Estimates from a network trained on simulations for possibly hypothetical materials:

| Formula | Symmetry | System | Theory | Remark | Result |
|---|---|---|---|---|---|
| Pnnm Bi2O2S(110) on F-43m ZnSe(100) | - | - | ML-r2SCAN+rVV10 with HSE06 band edges | - | valence offset (film less substrate) -0.61 eV |
| Li3W2N5 | I41, no. 80 | - | ML-r2SCAN, quasi-harmonic to first order | - | mean linear thermal expansion at 300 K by r2SCAN 10.9 10⁻⁶/K |
| LaScFe2Ni8 | Pmc21, no. 26 | - | ML-DFT (r2SCAN) | - | plasma frequency 2.72 eV |
| Y3RhS3O3 | P-1 | - | ML-DFT (r2SCAN) | - | shear modulus 50 GPa |
| Cr3Te2As2Se3O24 | Fddd | - | ML-DFT (r2SCAN) | - | static permittivity 8.5 |
| AgGaTeSe | I212121, no. 24 | - | ML-hybrid DFT (HSE06) | - | electronic permittivity 7.86 |
| Zn2CuP | P4/mmm, no. 123 | - | ML-r2SCAN, quasi-harmonic to first order | - | mean linear thermal expansion at 300 K by r2SCAN 22.4 10⁻⁶/K |
| FrCsLi2Pt2Cl12 | Cm, no. 8 | - | ML-r2SCAN+rVV10 | - | hole mass 5.2 m_e |
| Li4SbNb3O12 | R3, no. 146 | - | ML-hybrid DFT (HSE06) | - | electronic permittivity 4.37 |
| cubic Mg3P2 (110) on top of cubic Si (111) | - | - | ML-r2SCAN+rVV10 with HSE06 band edges | - | valence offset (film less substrate) -1.35 eV |
| two-layer AgTe2F | - | - | ML-r2SCAN+rVV10 | this method failed a lab check | work of separation 0.426 J/m² |
| Cd4MgSe5 | R3m, no. 160 | (11-20) facet | ML-r2SCAN+rVV10 | - | surface energy 0.49 J/m2 |
| a-Ga23Si7As4Te55Se11 | - | - | ML-r2SCAN+D3 | a learned potential made the glass | formation energy -0.17 eV/atom |
| Ba2NaAgO6 | Fm-3m, no. 225 | - | ML-DFT (r2SCAN) | without LO-TO splitting | top optical phonon 705 cm-1 |
| ZnP2 | Pna21, no. 33 | - | ML-r2SCAN+rVV10 | - | mean electron mass 0.61 m_e |
| Ra2P2S6 | R-3m, no. 166 | - | ML-r2SCAN+rVV10 | - | hole mass 1.17 m_e |
| LiTl3Zr2S6 | C2/m, no. 12 | neutral S vacancy, sulfur chemical potential at its upper limit | ML-r2SCAN+rVV10 | - | defect formation energy 3.46 eV |
| Sr3In2Sn4 | C2/m | (20-1) surface | an ML model of the study of adsorption in HSE06 (starting from r2SCAN's structures) | - | adsorption energy of O by HSE06 -0.43 eV |
| Pb2Te3 | Pnma | (001) surface | ML-r2SCAN+rVV10 | - | ionization energy 4.66 eV |
| NiV15Si8O56 | P3m1, no. 156 | - | ML-r2SCAN+U | - | mean electron mass 9.6 m_e |
| TiO2 (001) (brookite type) covered by Cu (111) | - | - | ML-r2SCAN+rVV10 | this method failed a lab check | work of separation 0.97 J/m² |
| Sn5F12 | P21/c, no. 14 | - | ML-DFT (r2SCAN) | - | mean electron mass 1.34 m_e |
| Cu49Fe29Au16P6 amorphous alloy | - | - | ML-DFT (r2SCAN) | a learned potential made the glass | density 10.29 g/cm³ |
| Ga3AlP4 | P-43m | Fe on Ga's site | ML-r2SCAN with HSE06 band edges | further charges may be stable | transition level above valence band (0/-1) 1.00 eV |
| Y4Si3S12 | P21/c, no. 14 | (100) facet | ML-DFT (r2SCAN) | - | surface energy 0.47 J/m2 |
| WGe2 on a GaP (110) substrate | - | - | ML-DFT (r2SCAN) | - | interface energy 1.20 J/m² |
| Ca4Co3IO12 | P1, no. 1 | - | ML-r2SCAN+U | - | bulk modulus 144 GPa |
| K3Tl3SnBr8 | R-3m, no. 166 | - | ML-r2SCAN+rVV10 | - | hole mass 3.06 m_e |
| Na12Sn3Ru2I6Br18 | P-1 | - | ML-r2SCAN+rVV10 | - | energy of formation -1.25 eV/atom |
| Lu3AlO6 | R-3, no. 148 | O interstitial | ML-hybrid DFT (HSE06) | further charges may be stable | transition level above valence band (+1/0) 0.67 eV |
| GaP0.9375As0.0625/CdS heterojunction, strained to Ge (110) | - | - | ML-HSE06 + spin-orbit coupling | this method failed a lab check | hole barrier from the first layer into the second 1.00 eV |
| amorphous 56Al2O3·44B2O3 | - | - | ML-r2SCAN+rVV10 | a learned potential made the glass | density 2.63 g/cm³ |